Estimated by a model fitted to DFT

At the ML-estimated r²SCAN+rVV10 level, the hexagonal Ti(10$\bar{1}$1)/orthorhombic WP$_2$(010) interface shows a work of separation (WoS) of 4.82 J/m^2.
At the ML-estimated r²SCAN+rVV10 level, the trigonal Si$_3$N$_4$(10$\bar{1}$0)/monoclinic ZrSe$_3$(101) interface shows a work of separation (WoS) of 0.94 J/m^2.
At the ML-estimated r²SCAN+rVV10 level, the hexagonal Hf$_5$Ge$_3$(10$\bar{1}$0)/orthorhombic YScO$_3$(100) interface (remark: this method failed a lab check: work of separation) shows a work of separation (WoS) of 2.49 J/m^2.
According to ML-estimated r²SCAN+rVV10, a CuPd(110)/MoSi-terminated A15-type Mo$_3$Si(001) stack (remark: this method has passed no lab check, and failed one on pairs that react) has an interfacial cleavage energy of 3.92 J/m^2.
According to ML-estimated r²SCAN+rVV10, an Ag(001)/V-terminated A15-type V$_3$Si(001) stack (remark: this method has passed no lab check, and failed one on pairs that react) has an interfacial cleavage energy of 2.5 J/m^2.
According to ML-estimated r²SCAN+rVV10, a Cu(001)/rock salt-type KCl(110) stack (remark: this method failed a lab check: a work of adhesion's change between two substrates) has an interfacial cleavage energy of 0.54 J/m^2.
At the ML-estimated r²SCAN+rVV10 level, P63/mmc CuAlO2(11-20) on P63/mmc BaNiO3(10-10) shows a work of separation (WoS) of 0.68 J/m^2.
According to ML-estimated r²SCAN+rVV10, a Zr(0001)/β-NaFeO2-type MgSiN$_2$(100) stack (remark: this method failed its lab check) has an interfacial cleavage energy of 2.75 J/m^2.
At the ML-estimated r²SCAN+rVV10 level, C2/m TiO(20-1) on F-43m CuI(110) (remark: this method failed a lab check: work of separation) shows a work of separation (WoS) of 1.26 J/m^2.
According to ML-estimated r²SCAN+rVV10, the trigonal NiTe$_2$(0001)/cubic Fe(110) interface has a work of separation (WoS) of 2.26 J/m^2.
According to ML-estimated r²SCAN+rVV10, the hexagonal Hf$_5$Al$_3$N(10$\bar{1}$0)/hexagonal Ru(10$\bar{1}$0) interface has a work of separation (WoS) of 5.06 J/m^2.
At the ML-estimated r²SCAN+rVV10 level, the hexagonal Tc(0001)/tetragonal Mo$_5$Si$_3$(101) interface shows a work of separation (WoS) of 5.04 J/m^2.
According to ML-estimated r²SCAN+rVV10, Ce(001) on ZrO2(101) (tetragonal zirconia structure) (remark: this method failed a lab check: a work of adhesion's change between two substrates) has an interfacial cleavage energy of 1.86 J/m^2.
At the ML-estimated r²SCAN+rVV10 level, the tetragonal TaMoN(001)/cubic MgTe$_2$(100) interface (remark: this method failed a lab check: work of separation) shows a work of separation (WoS) of 0.89 J/m^2.
At the ML-estimated r²SCAN+rVV10 level, the cubic K(110)/trigonal Ti$_2$O(01$\bar{1}$1) interface shows a work of separation (WoS) of 0.62 J/m^2.
At the ML-estimated r²SCAN+rVV10 level, the tetragonal BaNb$_7$O$_9$(001)/hexagonal Ti(10$\bar{1}$0) interface shows a work of separation (WoS) of 2.93 J/m^2.
At the ML-estimated r²SCAN+rVV10 level, Ir(001) on B-ended VB2(0001) (aluminium diboride structure) (remark: this method has passed no lab check, and failed one on pairs that react) shows an interfacial cleavage energy of 5.23 J/m^2.
According to ML-estimated r²SCAN+rVV10, the orthorhombic TaB(111)/orthorhombic Zn$_2$PN$_3$(100) interface (remark: this method failed a lab check: work of separation) has a work of separation (WoS) of 1.89 J/m^2.
At the ML-estimated r²SCAN+rVV10 level, the rhombohedral GaF$_3$(10$\bar{1}$4)/cubic BAs(110) interface shows a work of separation (WoS) of 1.99 J/m^2.
At the ML-estimated r²SCAN+rVV10 level, the cubic Pb(111)/orthorhombic CaAg(111) interface shows a work of separation (WoS) of 1.26 J/m^2.
At the ML-estimated r²SCAN+rVV10 level, the cubic GeTe(100)/cubic Cu$_3$TaTe$_4$(100) interface shows a work of separation (WoS) of 0.66 J/m^2.
According to ML-estimated r²SCAN+rVV10, the TiSi$_2$(010) [Fddd]/hexagonal Zr$_2$N$_2$S(0001) interface (remark: this method failed a lab check: work of separation) has a work of separation (WoS) of 1.67 J/m^2.
At the ML-estimated r²SCAN+rVV10 level, I-42d ZnGeAs2(110) on P-3m1 CaMg2Sb2(0001) shows a work of separation (WoS) of 0.79 J/m^2.
According to ML-estimated r²SCAN+rVV10, an Y(0001)/rock salt-type HfC(110) stack (remark: this method has passed no lab check, and failed one on pairs that react) has an interfacial cleavage energy of 4.22 J/m^2.
At the ML-estimated r²SCAN+rVV10 level, the trigonal TiTe$_2$(0001)/tetragonal TiAl(001) interface shows a work of separation (WoS) of 2.26 J/m^2.
At the ML-estimated r²SCAN+rVV10 level, the cubic DyH$_2$(110)/cubic ZrW$_2$(110) interface shows a work of separation (WoS) of 2.91 J/m^2.
According to ML-estimated r²SCAN+rVV10, the cubic NiMnSb(111)/rhombohedral Sr$_3$P$_2$O$_8$(0001) interface (remark: this method failed a lab check: work of separation) has a work of separation (WoS) of 0.84 J/m^2.
According to ML-estimated r²SCAN+rVV10, an Ir(001)/rock salt-type ZrN(001) stack (remark: this method has passed no lab check, and failed one on pairs that react) has an interfacial cleavage energy of 4.05 J/m^2.
At the ML-estimated r²SCAN+rVV10 level, Pm-3m YbHg(100) on P63/m Nb3Se4(11-20) shows a work of separation (WoS) of 1.78 J/m^2.
At the ML-estimated r²SCAN+rVV10 level, the hexagonal Mg(0001)/tetragonal Co$_2$B(211) interface shows a work of separation (WoS) of 2.81 J/m^2.
At the ML-estimated r²SCAN+rVV10 level, the cubic Pt(110)/cubic Co$_2$FeAl(100) interface shows a work of separation (WoS) of 4.72 J/m^2.
At the ML-estimated r²SCAN+rVV10 level, the tetragonal Ti$_2$N(110)/tetragonal LuVO$_4$(100) interface (remark: this method failed a lab check: work of separation) shows a work of separation (WoS) of 2.89 J/m^2.